Estimated by a model fitted to DFT

We ran ML-hybrid DFT (HSE06) on a Br–Si defect pair (Br$_{\mathrm{O}}$–Si$_{\mathrm{Al}}$) in θ-Al$_2$O$_3$ and found that its complex binding energy (positive if bound) for Br$_{\mathrm{O}}^{+1}$ + Si$_{\mathrm{Al}}^{-1}$ ⇌ (Br$_{\mathrm{O}}$–Si$_{\mathrm{Al}}$)$^{0}$ is 1.77 eV. We ran ML-predicted hybrid DFT (HSE06) on a Cr–Si defect pair (Cr$_{\mathrm{i}}$–Si$_{\mathrm{i}}$) in Si and found that its complex binding energy (positive if bound) for E$_F$ at midgap is 1.54 eV.